Estimates for ideal, clean interfaces

Task: estimate the surrogate r2SCAN+rVV10 result for Pm-3m HfIr3(100) on P-3m1 CaI2(0001) (remark: this method failed a lab check: work of separation).
Answer: work per unit area to separate the interface into two free surfaces 0.53 J m-2

Task: estimate the surrogate r2SCAN+rVV10 result for orthorhombic MoP2(010) deposited on hexagonal AlN(10-10) (remark: this method failed a lab check: work of separation).
Answer: work per unit area to separate the interface into two free surfaces 1.88 J m-2

Task: estimate the surrogate r2SCAN+rVV10 result for B1 TbTe(100) deposited on tetragonal Ba2HfS4(001) (remark: this method failed a lab check: work of separation).
Answer: work per unit area to separate the interface into two free surfaces 0.5 J m-2

Q: What does surrogate r2SCAN+rVV10 give for cubic TmMg(110) deposited on monoclinic CuAl(10-1)?
A: The work per unit area to separate the interface into two free surfaces is 2.69 J m-2.

Task: estimate the surrogate r2SCAN+rVV10 result for rhombohedral Ni3C(11-23) deposited on TiSi2(010) (Cmcm).
Answer: work per unit area to separate the interface into two free surfaces 4.63 J m-2

Q: What does surrogate r2SCAN+rVV10 give for tetragonal Pt2Si(112) deposited on cubic SrF2(110) (remark: this method failed a lab check: work of separation)?
A: The work per unit area to separate the interface into two free surfaces is 0.68 J m-2.

Task: estimate the surrogate r2SCAN+rVV10 result for P6322 Ni3N(0001) on F-43m CdTe(111)A (remark: this method failed a lab check: work of separation).
Answer: work per unit area to separate the interface into two free surfaces 1.77 J m-2

Task: estimate the surrogate r2SCAN+rVV10 result for orthorhombic SrSn(111) deposited on tetragonal WSi2(110).
Answer: work per unit area to separate the interface into two free surfaces 1.81 J m-2

Task: estimate the surrogate r2SCAN+rVV10 result for a film of Ag(111) on SnO(001) (litharge type) (remark: this method failed a lab check: a work of adhesion's change between two substrates).
Answer: reversible work per unit area to separate the interface into two free surfaces 0.89 J m-2

Q: What does surrogate r2SCAN+rVV10 give for cubic VH2(111) deposited on hexagonal NbSe2(0001)?
A: The work per unit area to separate the interface into two free surfaces is 1.2 J m-2.

Q: What does surrogate r2SCAN+rVV10 give for orthorhombic ScGe(001) deposited on rhombohedral CuInO2(01-12) (remark: this method failed a lab check: work of separation)?
A: The work per unit area to separate the interface into two free surfaces is 1.46 J m-2.

Q: What does surrogate r2SCAN+rVV10 give for tetragonal TaMoN(001) deposited on tetragonal SnO2(100) (remark: this method failed a lab check: work of separation)?
A: The work per unit area to separate the interface into two free surfaces is 2.17 J m-2.

Task: estimate the surrogate r2SCAN+rVV10 result for Fd-3m SrPd2(100) on R-3m Bi(0001).
Answer: work per unit area to separate the interface into two free surfaces 1.4 J m-2

Q: What does surrogate r2SCAN+rVV10 give for a film of Sb(0001) on ZnWO4(010) (wolframite type) (remark: this method failed a lab check: a work of adhesion's change between two substrates)?
A: The reversible work per unit area to separate the interface into two free surfaces is 0.3 J m-2.

Task: estimate the surrogate r2SCAN+rVV10 result for orthorhombic Pd3Te2(010) deposited on tetragonal MnPd(101).
Answer: work per unit area to separate the interface into two free surfaces 2.61 J m-2

Q: What does surrogate r2SCAN+rVV10 give for orthorhombic OsAs2(101) deposited on tetragonal Ba2ZrO4(001)?
A: The work per unit area to separate the interface into two free surfaces is 0.82 J m-2.